Surrogate-model predictions

| Crystal | Theory | Remark | W_sep [J/m²] |
|---|---|---|---|
| Im-3m Mo(100) on P63/mmc La(0001) | estimated r2SCAN+rVV10 | - | 3.3 |
| orthorhombic ZrPtGe(001)/tetragonal MnPd(001) | estimated r2SCAN+rVV10 | - | 3.8 |
| CsCl-type PrCd(100)/cubic CoAl₂O₄(100) | estimated r2SCAN+rVV10 | this method failed a lab check: work of separation | 3.4 |
| hexagonal V₂AlC(101̄0)/orthorhombic Pd₂B(010) | estimated r2SCAN+rVV10 | - | 2.4 |